Estimates from a network trained on simulations for materials that may not exist (not first-principles results):

When amorphous InGeTeSe (atomic ratio In:Ge:Te:Se = 15:16:51:18) is calculated with ML-r2SCAN+rVV10 (remark: a learned potential made the glass), the Young's modulus is 23 GPa.
We ran ML-r2SCAN+rVV10 on amorphous Zn₁₆.₁Sn₁₂.₅In₉.₇Hf₂O₅₉.₇ (remark: a learned potential made the glass) and found that its Young's modulus is 113 GPa.
We ran ML-r2SCAN+rVV10 on amorphous GeSbTe (atomic ratio Ge:Sb:Te = 25:14:61) (remark: a learned potential made the glass) and found that its Young's modulus is 23 GPa.
When amorphous In₁₉.₃Zn₁₅.₈Al₆Sn₁.₇O₅₇.₂ is calculated with ML-r2SCAN+rVV10 (remark: a learned potential made the glass), the Young's modulus is 106 GPa.